These calculated values have been blurred a little, so none is exact

o-HfO2 (Pca21), V_O defect adjacent to Sc occupying one Hf site | approximate HSE06 | binding energy in the neutral charge state: 3.73 eV
zinc-blende InP, Sn replacing an In atom paired with Zn at an In site | approximate HSE06 | pair binding energy at total charge 0: 0.33 eV
alpha-quartz SiO2, Sn on Si's site next to Zr on Si's site | approximate HSE06 | neutral-state association energy: -0.62 eV
alpha-Al2O3 (R-3c), Ga occupying one Al site and Zn at a site normally held by Al on neighbouring sites | approximate HSE06 | binding energy for all-neutral constituents: -0.39 eV
wurtzite GaN, F_N-Li_Ga complex | approximate HSE06 | E_B (neutral): 6.28 eV
w-AlN, Ga_Al-Mg_Al complex | approximate HSE06 | binding energy (positive if they attract) (Fermi level at mid-gap): 0.05 eV
diamond cubic Si, Al-on-Si substitution immediately neighbouring the Ga_Si substitutional defect | approximate HSE06 | binding energy (positive if they attract) (between neutral defects): 0.82 eV
4H-SiC, fluorine substituting for carbon paired with a phosphorus atom occupying a silicon site | approximate HSE06 | binding energy (attraction positive) for F_C(+1) + P_Si(+1) → F_C–P_Si(+2): -0.1 eV
cubic diamond (C), Al at a site normally held by C and a single C interstitial side by side | approximate HSE06 | stabilization energy of the pair in Al_C(-1) + C_i(0) → Al_C–C_i(-1): 1.43 eV